Estimates, from a fitted model

compound | ML-estimated formation enthalpy per atom [eV atom⁻¹]
NaPO2 = -2.2
AlF₄ = -3.3
Al2GeS4F2 = -1.7
Mg₀.₄Zn₀.₆WO₄ = -2.3
Ca9Si2Ge3O19 = -3.1
R-3 Ca3Ge2 = -0.68
BaCa₂CrCu₂O₈ = -2.2
Ba₄In = -0.26